Every entry in this file is a machine-learned estimate of what the listed functional would return, not a calculated or measured result. Some random noise has been added.

The ML-predicted HSE06 functional places the binding energy (energy released when two neutral defects form a neutral pair) for the Zr-on-Si substitution and the Li_Ge substitutional defect in adjacent positions in the SiGe lattice at 2.6 eV.
In the ML-predicted HSE06 description of the 1NN complex of N at an interstitial site with S substituting for Sb in GaSb (F-43m), the neutral binding energy (referenced to the two isolated neutral defects, positive if pairing is favoured) is 1.5 eV.
Density functional theory with ML-predicted r2SCAN puts the relaxed work of adhesion for Bi(0001)/Ti-ended TiB2(0001) (aluminium diboride structure) with an amount of C equivalent to 2.14 ML between film and substrate (remark: not checked against measurements) at 0.4 J/m2.
Turning to an overlayer of Ru(0001) on TiSi2(010) (C54 structure) with C at an areal density of 8.6 nm^-2 at the buried interface (remark: this method has passed no lab check, and failed one on pairs that react), the ML-predicted r2SCAN+rVV10 work of adhesion (energy per area to part the interface into relaxed surfaces, leaving the impurity where the energy is lower) amounts to 4.58 J/m².
For the best-site segregation energy of the H interstitial at the interface of Os on SiGe(001) (remark: an idealized interface), ML-predicted r2SCAN yields -1.2 eV.
Result for the Pt_i defect at the interface between amorphous Al0.6Nd0.4O1.5 and Si(001) (remark: an idealized interface; a learned potential made the glass), ML-predicted r2SCAN level, interfacial segregation energy: -0.48 eV.
The ML-predicted HSE06 data give the trap binding energy (last interstitial only, all species neutral, positive if trapped) for the Pd interstitial bound to a monovacancy with four Be substituted in its first shell in Si (Fd-3m) as about 2.4 eV.
The table lists the ML-predicted r2SCAN segregation energy (final minus initial energy as the dopant leaves the semiconductor interior for the best interface site) for a single Zr interstitial at the plane of contact between Ta and Ge(001) (remark: an idealized interface) as -2.8 eV.
This section concerns the Al(111)/V-ended VB2(0001) (aluminium diboride structure) boundary decorated with 11.4 C atoms per square nanometre (remark: not checked against measurements), whose relaxed separation work (lower of the values for leaving the impurity on the film or on the substrate) in ML-predicted r2SCAN is 4.2 J/m².
Note on one Mo atom in an interstitial position at the interface of LaGe (relaxed from COD 7222537) on Ge(001) (remark: an idealized interface): interface segregation energy (lowest-energy interface site minus semiconductor bulk site) with ML-predicted r2SCAN is -2.2 eV.
For a monovacancy with three In substituted in its first shell in Ge (Fd-3m) with a single vanadium interstitial attached, ML-predicted HSE06 gives the attachment energy (one extra neutral interstitial joining a neutral cluster, positive if bound) as 2.18 eV.
